compound  method  remark  work of separation [J/m²]
NbSb₂(001) (C2/m) grown on AlGaN₂(010) (Pmc2₁) [wurtzite (10-10)]  ML-r2SCAN+rVV10  this method failed a lab check  2.3
Cu(111) (Fm3̄m) grown on RbTbS₂(0001) (R3̄m)  ML-r2SCAN+rVV10  this method failed a lab check  0.3
Pnnm PtGe2(101) on Fm-3m K2Te(110)  ML-r2SCAN+rVV10  this method failed a lab check  0.7
C2/m Pt3Si(11-1) on P-3m1 CaMg2N2(0001)  ML-r2SCAN+rVV10  this method failed a lab check  2.0
PrMg₂(110) (Fd3̄m) grown on SrPd₅(101̄0) (P6/mmm)  ML-r2SCAN+rVV10  this method failed a lab check  3.9
TiSi₂(111) (Fddd) grown on ZrC(100) (Fm3̄m)  ML-r2SCAN+rVV10  this method failed a lab check  2.1
MgB₂(101̄1) (P6/mmm) grown on Si(110) (Fd3̄m), fit 4  ML-r2SCAN+rVV10  this method failed a lab check  2.4
Na₂PtO₂(001) (Immm) grown on HfN(100) (Fm3̄m)  ML-r2SCAN+rVV10  this method failed a lab check  1.4
HgI₂(001) (P4₂/nmc) grown on TeO₂(110) (P4₁2₁2)  ML-r2SCAN+rVV10  this method failed a lab check  0.2
InSiTe₃(0001) (P3̄1m) grown on CoPt(101) (P4/mmm)  ML-r2SCAN+rVV10  this method failed a lab check  1.4
TmTl(111) (Pm3̄m) grown on YScO₃(001) (Pnma)  ML-r2SCAN+rVV10  this method failed a lab check  2.1
P6/mmm NdGa2(10-11) on R3m SnTe(11-20)  ML-r2SCAN+rVV10  this method failed a lab check  1.2
Pd₇Se₂(100) (P2₁/c) grown on Ba₃MgNb₂O₉(0001) (P3̄m1)  ML-r2SCAN+rVV10  this method failed a lab check  1.2
SiC(110) (F4̄3m) grown on CuNbO₃(110) (C2/m)  ML-r2SCAN+rVV10  this method failed a lab check  2.1
V₃Sb(100) (Pm3̄n) grown on WP₂(010) (Cmc2₁)  ML-r2SCAN+rVV10  this method failed a lab check  3.3
Ti₅Al₂C₃(0001) (R3̄m) grown on PbSe(100) (Fm3̄m)  ML-r2SCAN+rVV10  this method failed a lab check  3.0